Surrogate-model predictions

{"compound": "W₂C(101)/MnPd(110)", "method": "ML-r²SCAN+rVV10", "interface separation energy [J/m2]": 3.62}
{"compound": "MoSi₂(101)/GdGaO₃(100)", "method": "ML-r²SCAN+rVV10", "remark": "this method failed a lab check: work of separation", "interface separation energy [J/m2]": 1.46}
{"compound": "P21/c Co2Al9(101) on P-3m1 MgI2(0001)", "method": "ML-r²SCAN+rVV10", "remark": "this method failed a lab check: work of separation", "interface separation energy [J/m2]": 0.33}
{"compound": "BaMg₂P₂(0001)/ZnTe(111)B", "method": "ML-r²SCAN+rVV10", "interface separation energy [J/m2]": 0.87}
{"compound": "YP(100)/BaSnO₃(100)", "method": "ML-r²SCAN+rVV10", "remark": "this method failed a lab check: work of separation", "interface separation energy [J/m2]": 2.1}
{"compound": "TaRu(110)/cubic C(111)", "method": "ML-r²SCAN+rVV10", "remark": "this method failed a lab check: work of separation", "interface separation energy [J/m2]": 6.1}
{"compound": "K₂SO₄(100)/ZnGa₂O₄(111)", "method": "ML-r²SCAN+rVV10", "interface separation energy [J/m2]": 1.42}
{"compound": "BiS₂(101̄)/YCuS₂(100)", "method": "ML-r²SCAN+rVV10", "interface separation energy [J/m2]": 1.03}
{"compound": "Bi₂Te₃(0001)/Na₂S(111)", "method": "ML-r²SCAN+rVV10", "interface separation energy [J/m2]": 0.34}
{"compound": "LaRh₂(110)/TaP(103)", "method": "ML-r²SCAN+rVV10", "interface separation energy [J/m2]": 3.18}
{"compound": "P63mc Ru7B3(10-10) on C2/m Gd3BiO3(001)", "method": "ML-r²SCAN+rVV10", "remark": "this method failed a lab check: work of separation", "interface separation energy [J/m2]": 2.25}
{"compound": "YB₁₂(111)/TcP₃(100)", "method": "ML-r²SCAN+rVV10", "remark": "this method failed a lab check: work of separation", "interface separation energy [J/m2]": 2.74}
{"compound": "NiSi(001)/Mo₃Ge(110)", "method": "ML-r²SCAN+rVV10", "interface separation energy [J/m2]": 4.64}
{"compound": "Ni₂Si(100)/MgSiN₂(010)", "method": "ML-r²SCAN+rVV10", "remark": "this method failed a lab check: work of separation", "interface separation energy [J/m2]": 2.37}
{"compound": "YRh₂(111)/Rb₂O(110)", "method": "ML-r²SCAN+rVV10", "remark": "this method failed a lab check: work of separation", "interface separation energy [J/m2]": 1.67}
{"compound": "TiRe(110)/MgTiO₃(011̄2)", "method": "ML-r²SCAN+rVV10", "remark": "this method failed a lab check: work of separation", "interface separation energy [J/m2]": 2.16}